Surrogate-model predictions (not simulated directly).

Crystal; Symmetry; System; Functional; Remark; Result
crystalline HfN/amorphous ZrO2 stack, interfacial oxygen 4.5 nm⁻²; -; -; ML-r2SCAN; "a learned potential made the glass; this method failed a lab check"; effective work function 3.67 eV
BaCu2Ga; R-3m; (01-15) surface; ML-r2SCAN; -; adsorption energy of H by r2SCAN -0.55 eV
tetragonal Ca4HfTi2SnO12; #99; -; ML-HSE06; -; estimated band gap 4.02 eV
CaTi0.25Zr0.75O3/BiY0.5Al0.5O3 interface, (001) orientation, at the in-plane lattice constant of SrZrO3; -; -; an ML model of a dielectric-dependent hybrid+SOC; this method failed a lab check; electron barrier from the first layer into the second -0.53 eV
tetragonal Ta2Nb2SiNi2Ge; #107; -; ML-r2SCAN; -; formation energy -0.49 eV/atom
monoclinic C10H8Cl2Fe; #15; -; ML-r2SCAN+rVV10; -; electron effective mass 6.7 m_e
hexagonal ZrScCr18B7; #187; -; ML-r2SCAN; -; bulk modulus 203 GPa
tetragonal TiAu2(001) surface; #141; -; ML-r2SCAN; -; work function 4.60 eV
glassy FeAsSe (atomic ratio Fe:As:Se = 10:22:68); -; -; ML-r2SCAN+rVV10; a learned potential made the glass; Young's modulus 16.1 GPa
Ca2ZnN2; I4/mmm; interstitial N; ML-r2SCAN with HSE06 band edges; further charges may be stable; transition level above valence band (0/-1) 1.02 eV
cubic MnZn3; #221; Zn hopping between interstitial positions, path: the easiest; ML-r2SCAN on a learned potential's paths; -; migration barrier 0.06 eV
BaZnF2; P3m1; -; ML-r2SCAN; without LO-TO splitting; highest zone-center phonon 344 cm-1
monoclinic YSiAs3; #5; -; ML-r2SCAN+rVV10; -; estimated band gap 0.21 eV
monoclinic SrMoO4; #12; -; ML-HSE06; -; estimated band gap 5.67 eV
Ge(HfO3)2; P21/c; -; ML-r2SCAN; -; electronic permittivity 4.25
AlP0.4375As0.5625/Al0.8125In0.1875P interface, (110) orientation, at the in-plane lattice constant of GaAs; -; -; ML-HSE06+SOC; this method failed a lab check; hole barrier from the first layer into the second 0.15 eV